ML-r²SCAN gives MgNiZn17 (space group R3m) a reflectance at 650 nm of 72.5 %.
ML-r²SCAN gives Mg2NiRh (space group Imm2) a reflectance at 650 nm of 61.7 %.
ML-r²SCAN predicts that TaTi2Si (space group Cmcm) has a reflectance at 650 nm of 54.4 %.
ML-r²SCAN gives VTaB2 (space group Amm2) a reflectance at 650 nm of 54.9 %.
ML-r²SCAN predicts that La2AuSr3 (space group Fmmm) has a reflectance at 650 nm of 63.7 %.
ML-r²SCAN predicts that CaAg5In2 (space group Immm) has a reflectance at 650 nm of 80.3 %.
ML-r²SCAN predicts that ZrTiBi (space group I4/mmm) has a reflectance at 650 nm of 51.8 %.
ML-r²SCAN predicts that Gd6Hf5NO10 (space group Pmma) has a reflectance at 650 nm of 44.1 %.
ML-r²SCAN gives HfTiMo (space group P3m1) a reflectance at 650 nm of 55.8 %.
ML-r²SCAN gives AgZnAl (space group P21/m) a reflectance at 650 nm of 73.3 %.
ML-r²SCAN predicts that HfZrRhCu (space group Pm) has a reflectance at 650 nm of 54.6 %.
ML-r²SCAN gives Ag6Bi (space group I4/mmm) a reflectance at 650 nm of 72.9 %.
ML-r²SCAN predicts that LaZn6In6 (space group Immm) has a reflectance at 650 nm of 77.9 %.
ML-r²SCAN gives Y2Al (space group I4/mcm) a reflectance at 650 nm of 55.1 %.
ML-r²SCAN gives TiMoC2 (space group R-3m) a reflectance at 650 nm of 49.1 %.
ML-r²SCAN gives TiSrAu (space group C2/m) a reflectance at 650 nm of 52.0 %.
ML-r²SCAN predicts that Ti2TaCu3 (space group Cmmm) has a reflectance at 650 nm of 53.5 %.
ML-r²SCAN gives YCa4Rh5 (space group P4/mmm) a reflectance at 650 nm of 62.4 %.
ML-r²SCAN gives Ba2Ca4Zn9Pd3 (space group P6/mmm) a reflectance at 650 nm of 68.4 %.
ML-r²SCAN predicts that AuCoRuO6 (space group P312) has a reflectance at 650 nm of 34.9 %.
ML-r²SCAN predicts that HfPd6Pt (space group P4/mmm) has a reflectance at 650 nm of 53.5 %.
ML-r²SCAN predicts that BaZn4GeAs2 (space group P4/mmm) has a reflectance at 650 nm of 44.8 %.
ML-r²SCAN predicts that Rh6ZnGe (space group I4/mmm) has a reflectance at 650 nm of 69.9 %.
ML-r²SCAN predicts that Mn4Pt15Zn (space group P4/mmm) has a reflectance at 650 nm of 60.8 %.
ML-r²SCAN gives CaMgAu4Zn2 (space group R-3m) a reflectance at 650 nm of 79.7 %.
ML-r²SCAN gives V3Ga2Ge3Pt15 (space group P1) a reflectance at 650 nm of 59.8 %.
ML-r²SCAN gives BaAuSi (space group P-6m2) a reflectance at 650 nm of 58.8 %.
ML-r²SCAN predicts that Ni12Ge7C8 (space group Immm) has a reflectance at 650 nm of 53.6 %.
ML-r²SCAN gives Ca4Y3LaSe8 (space group P4/mmm) a reflectance at 650 nm of 16.3 %.
ML-r2SCAN+rVV10 gives Sc2AgTi4 (space group P-4m2) a reflectance at 650 nm of 58.7 %.
ML-r²SCAN predicts that TmZnGe2 (space group Immm) has a reflectance at 650 nm of 58.2 %.
ML-r²SCAN predicts that La2GdB4Ir2O (space group P-3m1) has a reflectance at 650 nm of 41.7 %.